Machine-learning estimates, not calculations

Calculations on tellurium incorporated on the oxygen sublattice paired with a zirconium vacancy in monoclinic ZrO2 with ML-predicted DFT-HSE06 (remark: shallow levels aren't counted) yield an ε(-4/-2) − E_v of 3.36 eV.